Surrogate-model predictions for real and hypothetical materials (not simulated directly).

[ML-r2SCAN with HSE06 band edges] LaNbO4 in I41/a, W on Nb's site, in the growth that favours it most (remark: further charges may be stable): formation energy with Fermi level in mid gap = -1.02 eV
[ML-r2SCAN with HSE06 band edges] Ca2MgGeTeS3 in Cm, Ca vacancy, in the growth that favours it most (remark: further charges may be stable): formation energy with Fermi level in mid gap = 0.20 eV
[ML-r2SCAN+rVV10 with HSE06 band edges] monoclinic Ge1 S1 Se1 in P2_1/c, H in an interstitial position, at the chemical potential limit most favorable to the defect (remark: further charges may be stable): formation energy with Fermi level in mid gap = 1.37 eV
[ML-r2SCAN with HSE06 band edges] orthorhombic Hg1 S3 Zn2 in Fdd2, Li incorporated on the Hg sublattice, at the chemical potential limit most favorable to the defect (remark: further charges may be stable): formation energy with Fermi level in mid gap = 0.00 eV